orthorhombic SrHfAuTe3(001) slab [No. 63]; ML-r2SCAN+rVV10; surface energy 0.50 J/m²
orthorhombic Li2InAlS4 [No. 25]; ML-r2SCAN+rVV10; bulk modulus 44.4 GPa